# Approximate values from a learned model for materials that may not exist (not calculations)

[ML-r2SCAN+rVV10 with HSE06 band edges] SnSe(100) (Pnma) with a BaF2(110) (Fm-3m) overlayer: valence band offset of BaF2 with respect to SnSe = -4.51 eV